Estimates, from a fitted model

Columns: ML-estimated formation enthalpy [eV per atom]; ML-estimated Young's modulus [GPa]; ML-estimated bulk modulus B [GPa]; ML-estimated Debye temperature [K]
In0.12Cu0.464Sn0.3Pt0.116 | -0.20 110 104 247
YbSi2 (ytterbium disilicide) | -0.55 130 84 355
Rb6CeSi2O9 | -2.69 58 50.1 281
NbAl1.81Mn0.19 | -0.39 220 150 480
FeBrO | -1.25 47 32.6 234
TaO2H | -2.02 180 132 407
Ce3In15Co2 | -0.36 90 69 214
ZrPt2Se4S2 | -0.79 60 42.7 210
K2Na3BS4 | -1.20 25 21.5 253
Ho5Tl3 | -0.48 69 60 170
KBr0.59Cl0.41 | -2.13 21 16.7 190
Rb0.8K0.2I | -1.71 14 11.4 111
SrWS4 | -1.14 38 36.7 208
LaP13 | -0.30 64 34.4 348
EuAg3 | -0.21 54 53 174
LiPCl6 | -1.06 18 12.0 205
Lu3FeGe2 | -0.75 140 96 267
Tb3Bi3SO12 | -2.43 110 104 310
AsNCl2 [Pnma, orthorhombic] | -0.29 14 9.9 156
SiIrCo2 | -0.38 240 274 352
H4BrO4F | -0.48 23 14.8 262
Al3Se4 | -1.14 51 37.4 258
V3H5O10 | -1.77 59 36.0 401
CrHg3I6 | -0.42 20 16.3 103